compound  space group  case  functional  γ_surf [J/m²]
C14H10BrN3  Cc  (010) surface  ML-r²SCAN  0.1